Rough figures, taken from calculations and perturbed at random.

For a system consisting of Ti with Tl in solid solution (600 K), the approximate r2SCAN meta-GGA lowest site segregation energy ΔE_seg is -0.55 eV.
Approximate r2SCAN+rVV10 with HSE06 band edges | PbI2(0001) (P63mc) on a SnO2(100) (P42/mnm) substrate | conduction band offset of the film with respect to the substrate | 2.0 eV
For reference, the approximate r2SCAN meta-GGA substitutional impurity energy in the bulk of the germanium, referenced to the principal interfacial site for In incorporated on Ge or Si sites at the boundary between the Ge layer and the underlying Si(111) (1.95·10¹⁴ at./cm²) is about 0.0 eV.
This section concerns F-43m NiMnSb(111) on P63/mmc Ho(0001), whose ideal work of separation (W_sep) in approximate r2SCAN+rVV10 is about 2.9 J/m^2.
Here the segregation energy normalised per defect for the O-decorated Σ19(116) Cu grain boundary (boundary model 2, interstitial site 1) is given by approximate r2SCAN (Ansatz, relaxing) as about -1.02 eV.
For a-Ti0.50Si0.50/Si contact sample 2 with interstitial C in the film (site 3, neighbors: 1 Ti, 4 Si), the E_seg (bulk → site) at the approximate r2SCAN (Ansatz, unrelaxed) level of theory is about 0.21 eV.
For a vacancy of Si next to interstitial F in 4H-SiC (P63mc) (remark: v_Si–F_i can rearrange into a lower defect), approximate HSE06 hybrid DFT gives the E(1−/2−) - E_VBM as 2.7 eV.
Note that the approximate r2SCAN meta-GGA ΔE relative to the closest pair (lowest found, q = +1, d = 4.56 Å) for N on O's site next to a vacancy of O in hexagonal La2O3 (P-3m1) (remark: a level of N_O–v_O may be missing) is about -0.13 eV.
In the case of the junction between Cd0.8125Mg0.1875S0.8125Te0.1875 and In0.5Ga0.5As0.625Sb0.375 on InAs(110), the valence band offset of the first layer with respect to the second layer from approximate HSE06 with spin–orbit coupling is about -1.3 eV.
The approximate r2SCAN meta-GGA prediction for the unrelaxed work of adhesion of BaCa on amorphous SiO2 (remark: a learned potential made the glass) is about 3.38 J/m^2.
Turning to the junction between GaP0.875Sb0.125 and GaAs0.875P0.125 on GaAs(001), the approximate HSE06 with spin–orbit coupling conduction band offset of the second layer with respect to the first layer amounts to about 0.1 eV.
Result for an Al_{Zn}-V_{O} pair in GaInO4Zn (No. 10, ordered alloy structure), approximate HSE06 hybrid DFT level, Eb (isolated defects minus complex) for Fermi energy at the conduction band edge: about 0.13 eV.
The approximate HSE06 hybrid DFT data give the transfer energy from bulk Si to bulk Ge for B incorporated on Ge or Si sites at the boundary between the Ge layer and the underlying Si(111) (1.95·10¹⁴ at./cm²) as -0.61 eV.
What does approximate dielectric-dependent hybrid with spin–orbit coupling give for the valence band offset of the first layer with respect to the second layer of the junction between La0.5Bi0.5Al0.5Lu0.5O3 and KTa0.75Nb0.25O3 on SrTiO3(001)? 1.23 eV.
This section concerns the junction between Si and Si0.34375Ge0.65625 on Si0.78125Ge0.21875(001), whose valence band offset of the first layer with respect to the second layer in approximate HSE06 with spin–orbit coupling is about -0.42 eV.
For a P_{Si}-V_{O} pair in hafnon (HfO4Si), the Eb (isolated defects minus complex) for (P_{Si}–V_{O})••• formed from P_{Si}• + V_{O}•• expected from approximate HSE06 hybrid DFT is -1.2 eV.
Turning to Pt with Mn in solid solution (700 K), the approximate r2SCAN meta-GGA lowest site segregation energy ΔE_seg amounts to -0.10 eV.
